A fitted model's guesses for materials that may not exist (not simulated directly)

Cu9Sn3TeAsHO20 [P21] by ML-r2SCAN and r2SCAN+rVV10 -> ε∞ 5.2
orthorhombic Bi3O4 [No. 19] by ML-DFT (r2SCAN) -> ε_elec from r2SCAN 6.8
rhombohedral Zn3CoInO6 [No. 160] by ML-r2SCAN+U and HSE06 -> ε∞ 4.2
tetragonal Be2TeS [No. 122] by ML-DFT (r2SCAN) -> ε_elec from r2SCAN 6.1
monoclinic K4Rb3ZrAl3Te10 [No. 5] by ML-DFT (r2SCAN) -> ε_elec from r2SCAN 4.7
InNbHfO5(HfO3) [Pca21] by ML-DFT (r2SCAN) -> ε∞ 4.8
hexagonal W2SeS3 [No. 187] by ML-hybrid DFT (HSE06) -> ε∞ 11
cubic Rb3BiSe3 [No. 198] by ML-DFT (r2SCAN) -> ε_elec from r2SCAN 4.1
Cr2Te2O7F2 [P1] by ML-hybrid DFT (HSE06) -> ε∞ 3.8
hexagonal AgN3·H2O [No. 193] by ML-hybrid DFT (HSE06) -> ε∞ 3.3
rhombohedral Bi2CoCrO6 [No. 146] by ML-hybrid DFT (HSE06) -> ε∞ 6.7
rhombohedral SbAsS3 [No. 160] by ML-hybrid DFT (HSE06) -> ε∞ 15